Machine-learning estimates, not calculations

Q: What does ML-estimated r²SCAN+rVV10 give for orthorhombic YGe (001) on top of hexagonal WS2 (0001) (remark: this method failed a lab check: work of separation)?
A: The work of separation is 0.76 J/m².

Q: What does ML-estimated r²SCAN+rVV10 give for the Rh (111)/VSi-ended V3Si (001) (A15 type) interface (remark: this method has passed no lab check, and failed one on pairs that react)?
A: The work of separation is 5.79 J/m².

Task: estimate the ML-estimated r²SCAN+rVV10 result for P4/mcc NbTe4(100) on R-3m NaLuS2(0001) (remark: this method failed a lab check: work of separation).
Answer: work of separation 0.36 J/m²

Task: estimate the ML-estimated r²SCAN+rVV10 result for cubic Rh (111) on top of tetragonal NbPd3 (101).
Answer: work of separation 5.43 J/m²